Calculated results with some random noise added

approximate HSE run on rutile GeO2 (#136), interstitial boron (B_i) diffusion, 3+ charge state finished: ΔE_m ([0 0 1] direction) = 1 eV